# Surrogate-model predictions for materials that may not exist (not first-principles results)

ordered Sc0.5Al0.5N (space group Pm) by ML-r2SCAN → Young's modulus (Y) 168 GPa
RbVS2 (rubidium vanadium sulfide) (space group P6_3/mmc) by ML-r2SCAN+rVV10 → Young's modulus (Y) 92 GPa
Sc4Ge2C3 (space group R-3m) by ML-r2SCAN → Young's modulus (Y) 184 GPa
Zr6ZnSb (zirconium zinc antimonide) (space group Fm-3m) by ML-r2SCAN+rVV10 → Young's modulus (Y) 120 GPa